ML estimates (not calculations)

AgBa₄O₄Cl (P4/n) by ML-r2SCAN+rVV10 → m_e* in the ab plane 1.0 m_0
Ce₃C₆N₁₁ (P4bm) by ML-r2SCAN → m_e* in the ab plane 28 m_0
KBaZrF₇ (R-3m) by ML-r2SCAN → m_e* in the ab plane 10 m_0
Sr₄N₂O (I4/mmm) by ML-r2SCAN → m_e* in the ab plane 0.29 m_0
Cs₂KCd₂F₇ (I4/mmm) by ML-r2SCAN → m_e* in the ab plane 0.5 m_0
ordered ScAl₁.₅Ga₁.₅C₃ (P6₃/mmc) by ML-r2SCAN → m_e* in the ab plane 0.4 m_0
Bi₂ZnZrO₆ (R-3) by ML-r2SCAN → m_e* in the ab plane 0.7 m_0
FrRa₂Ta₃O₁₀ (P4/mmm) by ML-r2SCAN → m_e* in the ab plane 0.3 m_0
ordered K₀.₆₂₅Rb₀.₃₇₅Br (R-3m) by ML-r2SCAN → m_e* in the ab plane 0.4 m_0
RbTaCl₂F₄ (P4₂/mcm) by ML-r2SCAN → m_e* in the ab plane 17 m_0
Na₃Ca₃SbAs₂ (P-62m) by ML-r2SCAN+rVV10 → m_e* in the ab plane 0.6 m_0
ordered Cu₂Cd₀.₅Zn₀.₅P₈ (P6₃/m) by ML-r2SCAN+rVV10 → m_e* in the ab plane 0.6 m_0
ordered Cs₀.₂₅Rb₀.₇₅IrPbCl₆ (P312) by ML-r2SCAN+rVV10 → m_e* in the ab plane 5 m_0
Al₂Se₂Te (I4₁md) by ML-r2SCAN+rVV10 → m_e* in the ab plane 0.4 m_0
Cs₂LiAl₃F₁₂ (R-3m) by ML-r2SCAN+U → m_e* in the ab plane 0.5 m_0
Cs₃Ca₂Cl₇ (I4/mmm) by ML-r2SCAN+rVV10 → m_e* in the ab plane 0.4 m_0
Na2MgI2Cl2 (I4/mmm) by ML-r2SCAN+rVV10 → m_e* in the ab plane 0.4 m_0
Cs₃LaSe₃ (R-3) by ML-r2SCAN → m_e* in the ab plane 0.9 m_0
Mg₂TeSe₄ (I4/m) by ML-r2SCAN+rVV10 → m_e* in the ab plane 0.5 m_0
Pr2Be2GeO7 (P-421m) by ML-r2SCAN → m_e* in the ab plane 0.5 m_0
Cs₂KSb₂Cl₉ (P-3m1) by ML-r2SCAN+rVV10 → m_e* in the ab plane 0.8 m_0
melilite-type Nd₂Be₂GeO₇ by ML-r2SCAN → m_e* in the ab plane 0.5 m_0
TeS (P4₂/m) by ML-r2SCAN → m_e* in the ab plane 0.7 m_0
SbHICl (R3m) by ML-r2SCAN+rVV10 → m_e* in the ab plane 0.3 m_0